Formula	Space group	System	Functional	Result
Al host with Ta solute at T = 550 K	-	-	ML-DFT-r2SCAN	grain boundary segregation free energy -0.32 eV
CdK<sub>2</sub>MgP<sub>2</sub>	P-4m2	(211) face	ML-DFT-r2SCAN	r²SCAN adsorption energy of CO -0.45 eV